calcium tungstate (001) (I41/a) on BaCu2O2(001) (I41/amd) by ML-r2SCAN+rVV10 with HSE06 band edges -> VBO (CaWO4 − BaCu2O2) -3.3 eV
PbTiO3/KTa0.5Nb0.5O3 on SrTiO3(001) by an ML model of a dielectric-dependent hybrid + spin-orbit coupling (remark: this method failed a lab check) -> CBO (KTa0.5Nb0.5O3 − PbTiO3) -0.3 eV
Yb20Fe2Ni3Ir3Pd2 [P4/mmm] by ML-r²SCAN -> plasma frequency 1.5 eV
a-Nb0.49La0.39Hf0.12O2.05 by ML-r2SCAN+rVV10 (remark: a learned potential made the glass) -> density (d) 5.8 g/cm³
YAu8Sc7S16 [P2/m] by ML-r²SCAN -> electronic dielectric permittivity εel (r2SCAN meta-GGA) 7.3
KTl2In3Se6 [C2/m] by ML-r2SCAN+rVV10 -> ΔHf -0.8 eV atom⁻¹
β-Ga2O3/β-Ga0.75Al1.25O3 heterojunction, coherently strained to (−201)-oriented β-Ga2O3 by an ML model of a dielectric-dependent hybrid + spin-orbit coupling (remark: this method failed a lab check) -> VBO (β-Ga2O3 − β-Al1.25Ga0.75O3) 0.3 eV
iron disilicide (110) (Cmce) with a gold(111) (Fm-3m) overlayer by ML-r2SCAN+rVV10 with HSE06 band edges (remark: this method failed a lab check) -> φBn 1.2 eV
SnGeSe3 [P21/c] by ML-r2SCAN+rVV10 -> me* 0.6 m₀
a-Si0.58Sr0.22La0.14Mg0.06O1.65 by an ML model of a learned potential -> mass per unit volume 3.5 g/cm³
a-Bi0.74Ba0.26O1.37 by ML-r²SCAN (remark: a learned potential made the glass) -> εs 19
In32Sb16AsP15 [I-4], (110) face by ML-r²SCAN -> surface energy per unit area 0.5 J/m2
AlPO4 [P2/c], neutral P vacancy, P-rich by ML-r²SCAN -> formation energy 12.9 eV
Li3GaP2 [Cmce], antisite lithium on the gallium sublattice (LiGa) by ML-HSE06 (remark: further charges may be stable) -> ε(+/0) − Ev 0.2 eV
NiPd6Zn2 [Fmmm] by ML-r²SCAN -> plasma frequency 5.2 eV
hafnium oxide/Cr3V interface by ML-r²SCAN (remark: a learned potential made the glass; this method failed a lab check) -> effective work function 3.9 eV